According to ML-HSE, rhombohedral Na6SiAg8As6 (space group R3) has an estimated Eg of 0.55 eV.
According to ML-HSE, cubic NaSiO(OH)3 (space group P213) has an estimated Eg of 6.77 eV.
According to ML-HSE, monoclinic KHfTi2N4 (space group P21/m) has an estimated Eg of 0.00 eV.
At the ML-HSE level, orthorhombic W3TeSe5 (space group Cmc21) shows an estimated Eg of 1.42 eV.
According to ML-GW (G0W0@r2SCAN), monoclinic Y3BiSe3S3 (space group Cm) has an estimated Eg of 2.70 eV.
At the ML-HSE level, tetragonal AlCu5NiSe4S4 (space group I4/mmm) shows an estimated Eg of 0.00 eV.
According to ML-HSE, orthorhombic Sc8Si3Te4Se (space group Cmcm) has an estimated Eg of 0.00 eV.
At the ML-HSE level, orthorhombic thorium ditelluride (space group Ibam) shows an estimated Eg of 0.15 eV.
At the ML-HSEsol level, tetragonal Mg2CdH6 (space group P42/mnm) shows an estimated Eg of 3.41 eV.
According to ML-HSE, GeAs2O4 (space group Cmm2) has an estimated Eg of 4.24 eV.
At the ML-HSEsol level, BaAgCuS2 (space group P-1) shows an estimated Eg of 2.16 eV.
At the ML-HSE level, cubic VFeMgAl (space group F-43m) shows an estimated Eg of 0.56 eV.
At the ML-HSE level, monoclinic Rh6Zn5P (space group P21/c) shows an estimated Eg of 0.00 eV.
According to ML-HSE, monoclinic Zr2Pd2Al (space group C2/c) has an estimated Eg of 0.00 eV.
According to ML-DD-r2SCANH with spin-orbit coupling, Ba3V2S2O14 (space group P-1) has an estimated Eg of 6.37 eV.
According to ML-HSE, orthorhombic LaMnInTe3 (space group Pnma) has an estimated Eg of 1.49 eV.
At the ML-HSE level, orthorhombic MnNiRhPt (space group Pmmm) shows an estimated Eg of 0.00 eV.
According to ML-GW (G0W0@r2SCAN), Sn2(PO4)F (space group P2/c) has an estimated Eg of 5.16 eV.
According to ML-HSE, rhombohedral Na4GeSiS6 (space group R32) has an estimated Eg of 3.40 eV.
According to ML-HSE, triclinic GdZr3PaPoO12 (space group P-1) has an estimated Eg of 4.12 eV.
According to ML-HSE, orthorhombic TiAl17Fe6I2O32 (space group P21212) has an estimated Eg of 2.00 eV.
At the ML-G0W0 with spin-orbit coupling level, BaGa2SiGeO8 (space group C2/m) shows an estimated Eg of 6.41 eV.
At the ML-evGW0 level, cubic NaCaRhH6 (space group F-43m) shows an estimated Eg of 5.47 eV.
At the ML-HSE level, rhombohedral CsRb2SmGd2O6 (space group R-3m) (remark: 4f levels left out) shows an estimated Eg of 4.46 eV.
According to ML-HSEsol, tetragonal AgBiCu15Ga8Al7S32 (space group P-4) has an estimated Eg of 1.64 eV.
At the ML-HSE level, orthorhombic Cs6RbNaCl8 (space group Cmmm) shows an estimated Eg of 6.05 eV.
According to ML-HSE, orthorhombic Si3Sn10Ge2Se30 (space group Pna21) has an estimated Eg of 1.61 eV.
At the ML-DD-r2SCANH level, Li2TcGaH6 (space group Cm) shows an estimated Eg of 3.60 eV.
According to ML-G0W0 with spin-orbit coupling, cubic yttrium mononitride (space group Pm-3n) has an estimated Eg of 1.10 eV.
At the ML-HSE level, orthorhombic Be9Se5O18 (space group Cmc21) shows an estimated Eg of 5.32 eV.
According to ML-QSGW, LiGeSeS (space group P21) has an estimated Eg of 3.44 eV.
According to ML-HSE, Ca3Hf2O7 (space group Ccce) has an estimated Eg of 5.80 eV.